Estimated by a model fitted to DFT

formula & space group & case & functional & remark & result \\
\hline
GaSb & - & interstitial Pt atom carrying total charge 0, zinc-blende & ML-r2SCAN & - & migration barrier 0.51 eV \\
Hf0.5Zr0.5O2 in hafnia's polar orthorhombic form, with Hf and Zr in alternate (001) planes & - & Zn_Zr-O_i pair & ML-estimated HSE06 & shallow levels aren't counted & ε(0/-2) − E_V 1.57 eV \\
cubic BN & - & missing B atom beside La substituting for B & ML-predicted HSE06 & - & binding energy (positive if they attract) (La_B(0) + v_B(0) → La_B–v_B(0)) 2.91 eV \\
zinc-blende GaAs & F-43m & interstitial Mn in the first coordination shell of Ga substituting for As & ML-HSE06 & shallow levels aren't counted & +1/0 level relative to the VBM 0.31 eV \\